- Mg₅STe₄ (#44): ML-r2SCAN+rVV10 and r2SCAN electron Frohlich coupling 0.64
- AgCrS₂Se₂Sn (#44): ML-r²SCAN magnon bandwidth 41 meV
- AlO₄V (#25), at 300 K: ML-r²SCAN four phonon percent of heat carrying phonons scattering 5.56
- F₁₀GaHSnTi (#2): ML-r²SCAN formation energy with spin-orbit coupling -2.89 eV/atom
- Ni3PtScSe4 (P-43m): ML-r²SCAN highest phonon frequency 298 cm-1
- NpO₈PaZr₂ (#65): ML-r2SCAN shifted to the HSE06 gap efficiency of an ideal solar cell 0.5 μm thick by direct absorption 24.0 %
- O₄SbSc(010) slab (#30): ML-r²SCAN filled surface states above valence top 0.398 eV
- Ge₂La₃Pd₇ (#139): ML-r²SCAN interband ε2 (0.75 eV) 32.4